Rough figures, taken from calculations and perturbed at random

approximate HSE06 hybrid DFT gives silver incorporated on the zinc sublattice adjacent to silicon incorporated on the zinc sublattice (Ag_Zn–Si_Zn) in ZnO a transition level below conduction band (+2/+1) of 2.15 eV.
approximate HSE06 hybrid DFT gives gallium incorporated on the magnesium sublattice adjacent to nitrogen incorporated on the oxygen sublattice (Ga_Mg–N_O) in MgO (remark: Ga_Mg–N_O(+4) may not be converged) a transition level below conduction band (+4/+2) of 6.4 eV.
approximate HSE06 hybrid DFT predicts that oxygen incorporated on the carbon sublattice adjacent to sulfur incorporated on the carbon sublattice (O_C–S_C) in 4H-SiC (P63mc) has a transition level below conduction band (+1/0) of 0.02 eV.
approximate HSE06 hybrid DFT gives tantalum incorporated on the hafnium sublattice adjacent to a zirconium vacancy defect (Ta_Hf–Vac_Zr) in HfZrO4 (Pc) (an ordered alloy) (remark: Ta_Hf–v_Zr can rearrange into a lower defect) a transition level below conduction band (-1/-3) of 3.3 eV.
approximate HSE06 hybrid DFT gives lithium incorporated on the zinc sublattice adjacent to tungsten incorporated on the indium sublattice (Li_Zn–W_In) in InGaZnO4 (P2/m) (an ordered alloy) a transition level below conduction band (+1/0) of -0.42 eV.
approximate HSE06 hybrid DFT predicts that nitrogen incorporated on the oxygen sublattice adjacent to silicon incorporated on the aluminum sublattice (N_O–Si_Al) in rhombohedral LaAlO3 has a transition level below conduction band (+4/+1) of 3.7 eV.
approximate HSE06 hybrid DFT predicts that La on Zr's site next to Sc on Zr's site in monoclinic ZrO2 (P21/c) (remark: the host may rearrange around La_Zr–Sc_Zr(+1); a lower state of La_Zr–Sc_Zr(+1) may be missing; the host may rearrange around La_Zr–Sc_Zr(0)) has a transition level below conduction band (+1/0) of 4.36 eV.
approximate HSE06 hybrid DFT predicts that fluorine incorporated on the oxygen sublattice adjacent to a titanium vacancy defect (F_O–Vac_Ti) in anatase (TiO2) (remark: the host may rearrange around F_O–v_Ti(+2); the host may rearrange around F_O–v_Ti(+1)) has a transition level below conduction band (+2/+1) of 3.15 eV.